Machine-learning estimates, not calculations

[ML-r2SCAN+rVV10] Im-3m Nb(110) on P-3m1 SrMg2Sb2(0001) (remark: this method failed a lab check: work of separation): work of separation = 1.61 J/m²